These calculated values have been blurred a little, so none is exact

A tantalum dopant on a hafnium site neighboring a lanthanum dopant on a hafnium site in ferroelectric orthorhombic hafnium(IV) oxide was studied in approximate HSE06, where its binding energy (positive if they attract) (La_Hf(-1) + Ta_Hf(0) → La_Hf–Ta_Hf(-1)) equals -0.07 eV.